According to ML-r2SCAN meta-GGA, orthorhombic GaPd2Y in Pmma, No. 51 has a shear modulus G of 39.6 GPa.